CaLaNi6Pt2Si2 (P6/mmm)
functional: ML-r2SCAN
estimated band gap: 0.00 eV

Nb3V8Sn (P3m1)
functional: ML-r2SCAN
estimated band gap: 0.00 eV

RbNaSi10O21 (P2/c)
functional: ML-r2SCAN+rVV10
estimated band gap: 5.53 eV

SrNp6Nb2O21 (P4/mmm)
functional: ML-r2SCAN
estimated band gap: 0.21 eV

Mo3Te2MnB4 (P4mm)
functional: ML-r2SCAN
estimated band gap: 0.00 eV

HfCu4Zn8 (I4/mmm)
functional: ML-r2SCAN
estimated band gap: 0.00 eV

WMoO2Se2 (Pmc21)
functional: ML-r2SCAN+rVV10
estimated band gap: 0.91 eV

Ba4Si5Ge5B8 (Cmcm)
functional: ML-r2SCANh
estimated band gap: 1.07 eV